Crystal & Symmetry & Functional & Specific surface energy [J m⁻²] \\
\hline
Cu₂LaSi₅(101) surface & Immm & ML-r²SCAN & 0.90 \\
NiLa₂Ge₃(101̄1) surface & P6/mmm & ML-r²SCAN & 1.15 \\
Bi₃NdO₄Cl₄(010) surface & Pmm2 & ML-r²SCAN & 0.33 \\
AlZnCu(331) surface & F4̄3m & ML-r²SCAN & 1.23 \\
SnHAsO₄(111̄) surface & P2₁/c & ML-r2SCAN+rVV10 & 0.33 \\
Hf₆Pt₅(001) surface & Immm & ML-LDA & 1.98 \\
Na₃Ba₁₄As₂P₁₁(202̄1) surface & P6̄2m & ML-r2SCAN+rVV10 & 0.74 \\
Ta₂WHfN₆(100) surface & Amm2 & ML-r²SCAN & 2.05 \\